Surrogate-model predictions for real and hypothetical materials (not simulated directly)

1. ordered Ga1.5Al0.5O3 [P-1, #2], antimony at the aluminum position, Δμ at the growth limit of lowest defect ΔHf: ML-r2SCAN with HSE06 band edges (remark: further charges may be stable) formation energy with Fermi level in mid gap 0.04 eV
2. strontium gallate (SrGa2O4) [P21/c, #14], oxygen self-interstitial, Δμ at the growth limit of lowest defect ΔHf: ML-r2SCAN with HSE06 band edges (remark: further charges may be stable) formation energy with Fermi level in mid gap 2.28 eV
3. LiPaO3 [R3c], O vacancy, in the growth that favours it most: ML-r2SCAN with HSE06 band edges (remark: further charges may be stable) formation energy with Fermi level in mid gap -0.56 eV
4. YTaO4 [C2/c], F on O's site, in the growth that favours it most: ML-r2SCAN with HSE06 band edges (remark: further charges may be stable) formation energy with Fermi level in mid gap -0.57 eV
5. Ga2InP3 [Cc, #9], phosphorus-on-indium antisite, Δμ at the growth limit of lowest defect ΔHf: ML-r2SCAN with HSE06 band edges (remark: further charges may be stable) formation energy with Fermi level in mid gap 2.01 eV
6. GaMg2N4P [Pmn21, #31], magnesium-on-gallium antisite, Δμ at the growth limit of lowest defect ΔHf: ML-r2SCAN with HSE06 band edges (remark: further charges may be stable) formation energy with Fermi level in mid gap 0.12 eV
7. ordered Ge0.5Si0.5 [F-43m, #216], phosphorus at the silicon position, Δμ at the growth limit of lowest defect ΔHf: ML-r2SCAN with HSE06 band edges (remark: further charges may be stable) formation energy with Fermi level in mid gap 0.54 eV
8. CaGaN3Sr2 [P4/mmm, #123], nitrogen-on-gallium antisite, Δμ at the growth limit of lowest defect ΔHf: ML-r2SCAN with HSE06 band edges (remark: further charges may be stable) formation energy with Fermi level in mid gap 1.90 eV